These calculated values have been blurred a little, so none is exact.

Method: approximate r2SCAN meta-GGA; property: segregation energy per defect; structure: the (10-11) grain boundary of Ru interstitially co-doped with C at site 1 and O at site 3; value: -1.0 eV.
With the approximate r2SCAN meta-GGA functional, the segregation energy per defect for the Ru grain boundary on (11-24) with interstitial hole 3 occupied by S works out to -2.7 eV.
Density functional theory with approximate r2SCAN (Ansatz, relaxing) puts the segregation energy per defect for the Ru grain boundary on (10-11) with interstitial hole 1 occupied by B at -1.17 eV.
For Cu Σ3(111) GB (variant 2) + C_i (site 1, 6× cell), the approximate r2SCAN meta-GGA segregation energy per defect is about 0.4 eV.
The approximate r2SCAN (Ansatz, on a learned potential's structure, coarse mesh) segregation energy per defect for a Σ13(510) grain boundary in Mo with C in hole 1 and C for its tight atom is about -1.62 eV.
At the approximate r2SCAN (Ansatz, mesh ang: 32) level, the segregation energy per defect for a Σ3(111) grain boundary in Co with N in hole 1, in a 9-fold cell is -0.27 eV.
